Values estimated by a neural network for real and hypothetical materials

compound	method	remark	work of separation [J/m²]
bilayer NbTe4I	ML-r2SCAN+rVV10	this method failed a lab check	0.284
bilayer V<sub>2</sub>PtSe<sub>6</sub>	ML-r2SCAN+rVV10	this method failed a lab check	0.368
bilayer HfOS	ML-r2SCAN+rVV10	this method failed a lab check	0.374
bilayer SiH	ML-r2SCAN+rVV10	this method failed a lab check	0.155